Rough figures, taken from calculations and perturbed at random.

What does approximate r2SCAN+rVV10 give for the ideal work of separation (W_sep) of Co(10-10) [P6_3/mmc] deposited on KYS2(10-11) [R-3m] (remark: this method failed a lab check: work of separation)? 1.02 J/m^2.
If you need the ΔEm for 3D migration for the nitrogen–vacancy pair moving on the oxygen sublattice in bixbyite In2O3 (singly positive), approximate HSE06 hybrid DFT gives 1.4 eV.
The energy of the lowest-lying structure found with net charge -2 and pair distance 3.79 Å, referenced to the closest pair obtained with approximate r2SCAN meta-GGA for the N_O–Li_Zn pair in GaInO4Zn (P2/m, No. 10, ordered alloy) is -0.34 eV.
Approximate HSE06 hybrid DFT | the Sc_Zr–Hf_Zr pair in monoclinic O2Zr (P2_1/c, No. 14) | Eb for neutral defects (> 0 is attractive) | about 0.14 eV
As for tin diffusing interstitially in zinc-blende AsB (doubly positive) (remark: r2SCAN's barrier changed by +1.13 eV from the smaller supercell to the larger, so it may not be converged in the cell's size; In r2SCAN the search met a form with two or more host atoms on other elements' sites, 2.9 eV under the path's top), the ΔEm for 3D migration with approximate HSE06 hybrid DFT comes out at about 2.99 eV.
